# Approximate values from a learned model

ML-r²SCAN+rVV10 gives Fm-3m Au(111) on R-3m UTe2F2(0001) (remark: this method failed a lab check) a work of separation W_sep of 0.66 J/m^2.
ML-r²SCAN+rVV10 gives an I4/m Ti₅Se₄(100)/Pnma ZrGe(110) junction, fit 3 (remark: this method failed a lab check) a work of separation W_sep of 1.11 J/m^2.
ML-r²SCAN+rVV10 gives a R-3m Bi₂Te₃(0001)/Pnma SrV₂O₆(001) junction (remark: this method failed a lab check) a work of separation W_sep of 0.25 J/m^2.
ML-r²SCAN+rVV10 gives a Fm-3m Ar(111)/P4₁2₁2 TeO₂(110) junction (remark: this method failed a lab check) a work of separation W_sep of 0.12 J/m^2.
ML-r²SCAN+rVV10 predicts that a Fm-3m NbC(100)/Fd-3m Ge(110) junction, fit 2 (remark: this method failed a lab check) has a work of separation W_sep of 1.28 J/m^2.
ML-r²SCAN+rVV10 gives P63/m PrBr3(11-20) on R-3m NaInSe2(11-20) (remark: this method failed a lab check) a work of separation W_sep of 0.25 J/m^2.
ML-r²SCAN+rVV10 gives Cmcm ZrGe2(010) on I4/mmm SrO2(001) (remark: this method failed a lab check) a work of separation W_sep of 4.18 J/m^2.
ML-r²SCAN+rVV10 gives Pnma GeSe(100) on Fm-3m NaCl(110), fit 2 (remark: this method failed a lab check) a work of separation W_sep of 0.27 J/m^2.
ML-r²SCAN+rVV10 predicts that an Ibam SiS₂(100)/R-3c Ga₂O₃(10-11) junction (remark: this method failed a lab check) has a work of separation W_sep of 0.29 J/m^2.
ML-r²SCAN+rVV10 gives a Fm-3m TiC(100)/P-3m1 Ag₂BaS₂(0001) junction (remark: this method failed a lab check) a work of separation W_sep of 0.92 J/m^2.
ML-r²SCAN+rVV10 predicts that P4/nmm AgLaOS(001) on I-42d CuGaS2(103) (remark: this method failed a lab check) has a work of separation W_sep of 1.11 J/m^2.
ML-r²SCAN+rVV10 gives a R-3m CsICl₂(01-12)/Pm-3m CsPbCl₃(110) junction (remark: this method failed a lab check) a work of separation W_sep of 0.25 J/m^2.
ML-r²SCAN+rVV10 predicts that Pm-3m NbIr3(110) on P4/mmm TiAl(110) (remark: this method failed a lab check) has a work of separation W_sep of 5.44 J/m^2.
ML-r²SCAN+rVV10 gives a Fm-3m Co₂MnSi(111)/Pbcm CaNb₂O₄(010) junction (remark: this method failed a lab check) a work of separation W_sep of 1.91 J/m^2.
ML-r²SCAN+rVV10 predicts that a P4₂/mnm GeO₂(101)/Pnnm FeP₂(010) junction (remark: this method failed a lab check) has a work of separation W_sep of 1.60 J/m^2.
ML-r²SCAN+rVV10 gives a Fm-3m TaC(100)/R-3m KHoS₂(10-14) junction (remark: this method failed a lab check) a work of separation W_sep of 0.82 J/m^2.
ML-r²SCAN+rVV10 predicts that a Cmcm YBO₃(100)/P-3m1 La₂O₃(0001) junction (remark: this method failed a lab check) has a work of separation W_sep of 1.45 J/m^2.
ML-r²SCAN+rVV10 predicts that Fm-3m TiN(100) on Pnma TiB(101), fit 4 (remark: this method failed a lab check) has a work of separation W_sep of 3.43 J/m^2.
ML-r²SCAN+rVV10 gives Pnma CaTiO3(010) on P21/m ZrS3(001) (remark: this method failed a lab check) a work of separation W_sep of 0.44 J/m^2.
ML-r²SCAN+rVV10 gives R-3 ZnPdF6(01-12) on R-3m RbLaO2(10-14) (remark: this method failed a lab check) a work of separation W_sep of 0.85 J/m^2.
ML-r²SCAN+rVV10 gives a Pm-3m TiIr₃(100)/Cmcm InPO₄(010) junction (remark: this method failed a lab check) a work of separation W_sep of 2.06 J/m^2.
ML-r²SCAN+rVV10 predicts that a Pm-3m CsAu(110)/C2/m Sc₂Si₂O₇(110) junction (remark: this method failed a lab check) has a work of separation W_sep of 0.59 J/m^2.
ML-r²SCAN+rVV10 gives Fm-3m HgF2(111) on P63/m Ca5P3O12F(11-20) (remark: this method failed a lab check) a work of separation W_sep of 0.98 J/m^2.
ML-r²SCAN+rVV10 gives Fm-3m ZrN(100) on Pm-3n V3Ge(100) (remark: this method failed a lab check) a work of separation W_sep of 2.81 J/m^2.
ML-r²SCAN+rVV10 predicts that a R3m Ga₃PO₇(11-20)/I-42d AgInTe₂(110) junction (remark: this method failed a lab check) has a work of separation W_sep of 1.13 J/m^2.
ML-r²SCAN+rVV10 predicts that a P6₃/mmc CaIn₂P₂(0001)/Pbcn MgTe₂O₅(110) junction (remark: this method failed a lab check) has a work of separation W_sep of 1.20 J/m^2.
ML-r²SCAN+rVV10 predicts that an Im-3m Fe(110)/Cc Cu₂SnS₃(010) junction (remark: this method failed a lab check) has a work of separation W_sep of 2.65 J/m^2.
ML-r²SCAN+rVV10 gives a Fm-3m PbS(100)/F-43m GaAs(100) junction (remark: this method failed a lab check) a work of separation W_sep of 0.76 J/m^2.
ML-r²SCAN+rVV10 gives Pnma CsPbBr3(010) on P4mm PbTiO3(100) (remark: this method failed a lab check) a work of separation W_sep of 0.81 J/m^2.
ML-r²SCAN+rVV10 gives a Cmcm BaPd(111)/I4/mmm Ca₄Bi₂O(001) junction (remark: this method failed a lab check) a work of separation W_sep of 0.86 J/m^2.
ML-r²SCAN+rVV10 predicts that a Fm-3m Ag(110)/Cmcm CaSO₄(001) junction (remark: this method failed a lab check) has a work of separation W_sep of 0.39 J/m^2.
ML-r²SCAN+rVV10 predicts that a P4/nmm BiOCl(001)/Fd-3m LiZn(100) junction (remark: this method failed a lab check) has a work of separation W_sep of 0.54 J/m^2.